- Mo<sub>3</sub>SBrF<sub>23</sub> (P4<sub>3</sub>22): ML-optB86b-vdW formation energy per atom -2.3 eV atom⁻¹